Estimates, from a fitted model

compound | ML-estimated E_g [eV]
AgVK2O4 (#70) is 2.9
Cu0.792Tl0.088Ga0.815Ge0.17S2 is 2.2
Al0.42B0.58N is 6.0
HfS1.28O0.72 (#164) is 2.9
PbSe0.92S0.08 is 0.23
Sr4HfP4 is 1.3
Ag1.8Ba0.2SnAs2S6 is 1.8
KGa0.95La0.05Te2 is 1.6
Lu0.6Tb0.4VO4 is 3.6
Ga1.5Al0.5S3 is 3.3
Lu2Si2S6.3O0.7 is 3.4
GeAs2H5CBr3 (#221) is 2.4
Mn4Sb6N12S is 1.7
LiSiIn2S6Ag is 2.8
KEuSiSe4 is 1.4
Li10C3Br (#187) is 1.7